Estimates, from a fitted model

compound | ML-estimated volume per atom [Å³/atom]
WI$_{2.4}$Cl$_{3.6}$ 31.2
K$_{2}$Cd$_{3}$Ag$_{4}$P$_{12}$O$_{24}$ 14.90
Cs$_{3}$InO$_{8}$P$_{2}$ 17.30
K5Hf4Sn5H4S17N 23.6
Si$_{6}$SrTi$_{8}$ 16.51
CdCoH$_{4}$N$_{4}$O$_{10}$ 11.27
TbCuSn$_{2}$ 22.0
Na$_{2}$MnAu$_{3}$ 19.76
DyP$_{2}$H$_{2}$CO$_{6}$ 12.31
CsH$_{6}$SiC$_{2}$OF$_{3}$ 12.92
CaZnMo 20.9
Cs$_{2}$F$_{5}$ 21.5
LiLa$_{5}$H$_{2}$O$_{9}$ 13.43
Pr3Ce6N11 16.24
Ba2PrAg4O8 15.55
Be$_{2}$NiH$_{20}$N$_{2}$O$_{6}$F$_{8}$ 8.47
NdZn2Si2N5 11.79
monoclinic GeH$_{10}$C$_{4}$N$_{4}$ (space group P2$_{1}$) 10.48
BaCs4Ge3O9 20.8
AlInF$_{6}$ 12.65
Ca$_{6}$AlN$_{5}$ 16.72
RbNdSCl2O4 19.80
Zn2H6BiC4F4O3 11.46
Nb2P0.08As0.92C 14.03